At the ML-HSE06 level, Ba2Cu7O9 in P2/m shows a largest atomic moment of 0.63 μB.

At the ML-r2SCAN level, Mg6ZnGa2 in P-62m shows a reflectance (450 nm) of 79.6 %.